ML-r2SCAN+rVV10 with HSE06 band edges gives ZrSiSe/1L PdSe2 (remark: this method failed a lab check) an electron barrier of 1.24 eV. ML-DFT-HSE06 predicts that TaGaZnO5 (No. 15) has a static dielectric constant of 23.7. ML-DFT-r2SCAN predicts that CaAgBiF6 (P42nm) has a mean electron effective mass of 2.12 electron masses. ML-DFT-r2SCAN gives Cu3La/a-HfO2 (remark: a learned potential made the glass) a unrelaxed work of separation of 2.61 J/m². ML-DFT-r2SCAN predicts that a neutral vacant Ge site in ZnNi3Pm2Ge4 (No. 115) (in the germanium-rich limit) has a formation energy of 1.73 eV. ML-r2SCAN with HSE06's shift gives glassy La0.45Nb0.31Hf0.24O1.93 (remark: a learned potential made the glass; this method failed a lab check) an estimated Tauc gap of 4.67 eV. ML-DFT-r2SCAN gives an amorphous SiO2/HfO2 gate stack with 3.6×10¹⁴ cations/cm² in its PoO_x dipole layer (remark: a learned potential made the glass; this method failed a lab check; the HfO2 is largely crystalline) a threshold shift of -0.844 V. ML-r2SCAN+rVV10 predicts that glassy Ge0.21Si0.45As0.04Se0.3 (remark: a learned potential made the glass) has a density of 3.78 g/cm³. ML-DFT-r2SCAN gives V5Cs3O14 (No. 157) a hole mass of 5.6 m_e. ML-DFT-r2SCAN gives the (10-2) surface of K2F5 (P-1) (from the bulk band edges) an ionization potential of 7.61 eV. ML-r2SCAN with hybrid band edges predicts that an a-Ti0.6Si0.4O1.71N0.19/4H-SiC stack (remark: a learned potential made the glass; this method failed a lab check) has an electron barrier of 0.24 eV. ML-r2SCAN+rVV10 with HSE06 band edges predicts that CuInSe2 (101) deposited on SiO2 (001) [P41212] has a valence offset (film less substrate) of 3.62 eV. ML-r2SCAN+rVV10 with HSE06 band edges predicts that Mo (111)/1L MoTe2 (remark: this method failed a lab check) has an electron barrier of 0.63 eV. ML-r2SCAN with HSE06 band edges gives TaPt2 on Ga2AsSb (001) (remark: this method failed a lab check) an electron barrier of 0.15 eV. ML-r2SCAN+rVV10 gives SnCaSCl2 (No. 44) a hole mass of 0.37 m_e. ML-DFT-HSE06 predicts that AgNiTeO4F (No. 38) has an electronic permittivity of 3.69. ML-DFT-r2SCAN predicts that ZrZn on AlN (0001) has an interface energy of 1.86 J/m². ML-DFT-HSE06 gives Si on Al's site in Cu2Al2Te3S (C2) (remark: further charges may be stable) a transition level above valence band (0/-1) of 1.47 eV. ML-HSE06 on a learned potential's paths predicts that Mg vacancy hopping in Mg3CdSe4 (No. 215) (ion charge: 2, path: the easiest) has a migration barrier of 0.88 eV. ML-r2SCAN+rVV10 with HSE06 band edges predicts that a TaSe3 (001) contact to MoO3 (100) (remark: this method failed a lab check) has an electron barrier of 0.36 eV. ML-r2SCAN+D3 predicts that amorphous Ga17Ge9S4Te70 (remark: a learned potential made the glass) has a formation energy of -0.09 eV/atom. ML-DFT-r2SCAN gives VSb2 on InGaP2 (110) an interface energy of 0.77 J/m². ML-r2SCAN+rVV10 with HSE06 band edges gives Pnma Sb2Se3(100) on P-3m1 Pr2O2S(0001) (remark: 4f levels left out) a valence offset (film less substrate) of 0.53 eV. ML-DFT-r2SCAN predicts that NdHoSiN4Ba (No. 57) has a bulk modulus of 128 GPa.